Rough figures, taken from calculations and perturbed at random.

The short answer is that the approximate DFT-HSE06 binding energy (positive if they attract) (between neutral defects) for the H_i–V_O complex in alpha-Al2O3 (No. 167) is 2.51 eV.
This section concerns La on Hf's site next to N on O's site in monoclinic HfO2 (P21/c) (remark: La_Hf–N_O(0) has rearranged away from the named sites; the host may rearrange around La_Hf–N_O(0)), whose binding energy (positive if they attract) (between neutral defects) in approximate DFT-HSE06 is about 2.14 eV.
The entry for the O_i–P_Si complex in Si records the approximate DFT-HSE06 binding energy (positive if they attract) (between neutral defects) as about 0.1 eV.
This section concerns the V_Al–Mg_Al complex in rhombohedral perovskite AlLaO3 (remark: the host may rearrange around Mg_Al–v_Al(0)), whose binding energy (positive if they attract) (between neutral defects) in approximate DFT-HSE06 is 2.0 eV.
The approximate DFT-HSE06 data give the binding energy (positive if they attract) (between neutral defects) for F on O's site next to Na on Sn's site in α-SnO (P4/nmm) as 0.72 eV.
The binding energy (positive if they attract) (between neutral defects) that approximate DFT-HSE06 assigns to Al on Ga's site next to Ge on Ga's site in beta-Ga2O3 (C2/m) is about 0.04 eV.
The binding energy (positive if they attract) (between neutral defects) that approximate DFT-HSE06 assigns to Se on As's site next to a vacancy of As in zinc-blende GaAs (F-43m) (remark: the host may rearrange around Se_As–v_As(0); Se_As–v_As can rearrange into a lower defect; v_As can rearrange into a lower defect) is 1.23 eV.
With approximate DFT-HSE06, the binding energy (positive if they attract) (between neutral defects) for Ca on Zr's site next to Ga on Zr's site in monoclinic ZrO2 (P21/c) (remark: the host may rearrange around Ca_Zr–Ga_Zr(0); the host may rearrange around Ca_Zr(0)) is about 0.32 eV.
Method: approximate DFT-HSE06; property: binding energy (positive if they attract) (between neutral defects); structure: interstitial H next to interstitial H in C (Fd-3m); value: 3.28 eV.
As for the H_i–N_P complex in InP, the binding energy (positive if they attract) (between neutral defects) with approximate DFT-HSE06 comes out at about 1.65 eV.
In approximate DFT-HSE06, the binding energy (positive if they attract) (between neutral defects) associated with Na on Cd's site next to Na on Cd's site in zinc-blende CdTe (F-43m) (remark: a lower state of Na_Cd–Na_Cd(0) may be missing) is 0.72 eV.
Evaluating the binding energy (positive if they attract) (between neutral defects) for the H_i–N_O complex in sinoite (N2OSi2) with approximate DFT-HSE06 gives 5.23 eV.
For the H_i–H_i complex in rutile O2Sn (No. 136), the approximate DFT-HSE06 binding energy (positive if they attract) (between neutral defects) is about -0.8 eV.
Checked the approximate DFT-HSE06 binding energy (positive if they attract) (between neutral defects) for the H_i–Pt_Si complex in Si and got 1.70 eV.
Method: approximate DFT-HSE06; property: binding energy (positive if they attract) (between neutral defects); structure: the In_Ga–Be_Ga complex in GaN; value: about -0.1 eV.
System: the C_O–Al_Zr complex in monoclinic O2Zr (No. 14); functional: approximate DFT-HSE06; binding energy (positive if they attract) (between neutral defects): 3.6 eV.
With the approximate DFT-HSE06 functional, the binding energy (positive if they attract) (between neutral defects) for the S_N–C_B complex in c-BN (remark: C_B–S_N(0) can rearrange into a lower defect; C_B–S_N can rearrange into a lower defect) works out to about 2.0 eV.
Here the binding energy (positive if they attract) (between neutral defects) for the H_i–V_Hf complex in ordered Hf0.5Zr0.5O2 (No. 7, ordered alloy phase) (remark: the host may rearrange around v_Hf–H_i(0); v_Hf(0) can rearrange into a lower defect; the host may rearrange around v_Hf(0); v_Hf can rearrange into a lower defect) is given by approximate DFT-HSE06 as about 4.83 eV.
